Estimates for ideal, clean interfaces

CoGe2(110) (Cmce)/Ru5Si3(110) (Pbam) stack by ML-r²SCAN+rVV10 → work of separation 3.82 J/m²
YF3(010) (Pnma)/CrSi2(10-10) (P6222) stack by ML-r²SCAN+rVV10 → work of separation 0.88 J/m²
Pm-3m ScRh3(100) on P63/mmc BN(0001) by ML-r²SCAN+rVV10 (remark: this method failed a lab check: work of separation) → work of separation 0.86 J/m²
HfSi(001) (Pnma)/ZrSe3(001) (P21/m) stack by ML-r²SCAN+rVV10 (remark: this method failed a lab check: work of separation) → work of separation 1.07 J/m²
Pm-3m LiTl(111) on P63/mmc Os(10-11) by ML-r²SCAN+rVV10 → work of separation 3.09 J/m²
Cmcm TaB(010) on Cmcm ScSi(111) by ML-r²SCAN+rVV10 → work of separation 3.95 J/m²
ZrSi2(001) (Cmcm)/PbF2(111) (Fm-3m) stack by ML-r²SCAN+rVV10 (remark: this method failed a lab check: work of separation) → work of separation 1.18 J/m²
YB6(111) (Pm-3m)/YPt3(110) (Pm-3m) stack by ML-r²SCAN+rVV10 → work of separation 3.32 J/m²
YPt2(110) (Fd-3m)/GdScO3(100) (Pnma) stack by ML-r²SCAN+rVV10 (remark: this method failed a lab check: work of separation) → work of separation 2.06 J/m²
Ti(0001) (P63/mmc)/Ac(110) (Fm-3m) stack by ML-r²SCAN+rVV10 → work of separation 2.33 J/m²
Ag3Sn(001) (Pmmn)/GaN(10-10) (P63mc) stack by ML-r²SCAN+rVV10 (remark: this method failed a lab check: work of separation) → work of separation 1.26 J/m²
NbP(103) (I41md)/RbNdS2(10-11) (R-3m) stack by ML-r²SCAN+rVV10 (remark: this method failed a lab check: work of separation) → work of separation 0.48 J/m²
Ni3Se2(10-11) (R32)/CuFeO2(01-12) (R-3m) stack by ML-r²SCAN+rVV10 (remark: this method failed a lab check: work of separation) → work of separation 0.8 J/m²
Sb2Te(0001) (P-3m1)/Ta(110) (Im-3m) stack by ML-r²SCAN+rVV10 → work of separation 2.46 J/m²
P4/nmm ZrSiS(001) on P63/mmc Pt2B(0001) by ML-r²SCAN+rVV10 → work of separation 1.65 J/m²
ScNi2(110) (Fd-3m)/WSi2(001) (I4/mmm) stack by ML-r²SCAN+rVV10 → work of separation 4.47 J/m²
NbAu2(10-10) (P6/mmm)/Pd3B(110) (Pnma) stack by ML-r²SCAN+rVV10 → work of separation 4.24 J/m²
TbMg(110) (Pm-3m)/CaMoO4(001) (I41/a) stack by ML-r²SCAN+rVV10 (remark: this method failed a lab check: work of separation) → work of separation 2.03 J/m²
TiN(001) on Si-terminated W5Si3(110) (W5Si3 type) by ML-r²SCAN+rVV10 (remark: this method has passed no lab check, and failed one on pairs that react) → work of separation 1.4 J/m²
GeSe(001) (Pnma)/RbF(100) (Fm-3m) stack by ML-r²SCAN+rVV10 → work of separation 0.2 J/m²
I-42d CuGaTe2(110) on F-43m NdPdBi(110) by ML-r²SCAN+rVV10 → work of separation 1.1 J/m²
I4/mcm Mo2B(211) on Pnma MoGe2(001) by ML-r²SCAN+rVV10 → work of separation 4.02 J/m²
Pm-3m NbRh3(100) on P-43m Cu3NbSe4(110) by ML-r²SCAN+rVV10 (remark: this method failed a lab check: work of separation) → work of separation 2.26 J/m²
Ca(111) on Ta-terminated Ta2AlC(0001) (211 MAX type) by ML-r²SCAN+rVV10 (remark: this method has passed no lab check, and failed one on pairs that react) → work of separation 2.3 J/m²
P63/mcm Zr5Si3(10-10) on Fd-3m Ge(110) by ML-r²SCAN+rVV10 (remark: this method failed a lab check: work of separation) → work of separation 3.18 J/m²
Pm-3n Mo3Ge(100) on C2/m TaAs2(20-1) by ML-r²SCAN+rVV10 → work of separation 3.16 J/m²
Ru(0001) (P63/mmc)/Ir(110) (Fm-3m) stack by ML-r²SCAN+rVV10 → work of separation 5.21 J/m²
Ti2O3(0001) (R-3c)/TaB2(10-11) (P6/mmm) stack by ML-r²SCAN+rVV10 → work of separation 2.06 J/m²
WC(11-20) (P-6m2)/TiGa3(101) (I4/mmm) stack by ML-r²SCAN+rVV10 → work of separation 3.74 J/m²
Pm-3m YB6(111) on Pm-3m VTc(100) by ML-r²SCAN+rVV10 → work of separation 3.75 J/m²
Pb(100) (Fm-3m)/Ca3SnO(100) (Pm-3m) stack by ML-r²SCAN+rVV10 (remark: this method failed a lab check: work of separation) → work of separation 0.8 J/m²
VIr3(111) (Pm-3m)/In6WO12(0001) (R-3) stack by ML-r²SCAN+rVV10 (remark: this method failed a lab check: work of separation) → work of separation 1.73 J/m²